Machine-learning estimates for real and hypothetical materials.

ML-r2SCAN+rVV10 with HSE06 band edges predicts that monolayer ZrS3 on Pt(100) (remark: this method failed a lab check) has an electron barrier of 0.35 eV.
ML-r²SCAN gives KCrCu3Se6 (P2/c) a bulk modulus of 29.0 GPa.
ML-r2SCAN+rVV10 with HSE06 band edges predicts that orthorhombic FeAl₃Si₂(001) on tetragonal Ba₄As₂O(001) (remark: this method failed a lab check) has an electron barrier of 0.10 eV.
ML-HSE06 gives substitutional Os on the Ta site (Os_Ta) in SrTaF₇ (Pa3̄) (remark: further charges may be stable) a transition level above valence band (+1/0) of 2.26 eV.
ML-r²SCAN gives Pd and Rh on each other's sites in Ba₈RhPd₅ (I4̄) (charge: 0) an energy to exchange two nearby atoms of -0.08 eV.
ML-r²SCAN gives the BaK₂O₂ (001) surface (C2/m) an ionization potential of 1.65 eV.
ML-r2SCAN+rVV10 gives the Pd(111)–GeS monolayer interface a unrelaxed work of separation of 2.32 J/m².
ML-r²SCAN predicts that Nb₁₅.₃Y₁₄.₆Si₃.₃O₆₆.₈ glass (remark: a learned potential made the glass) has a static dielectric constant of 19.2.
ML-r2SCAN with HSE06 band edges predicts that substitutional F on the O site (F_O) in barium trimolybdate (P2₁/c) (remark: further charges may be stable) has a transition level above valence band (+1/0) of 3.16 eV.
ML-r2SCAN+rVV10 predicts that SrHfSe3 (Pnma) has a shear modulus of 32.1 GPa.
ML-r²SCAN predicts that crystalline Hf3ZrC4 on amorphous HfSiO4 with 7 O/nm² between them (remark: a learned potential made the glass; this method failed a lab check) has an effective work function of 4.02 eV.
ML-r²SCAN predicts that the TiCdN₂ (102) surface (Pnma) has an ionization potential of 4.58 eV.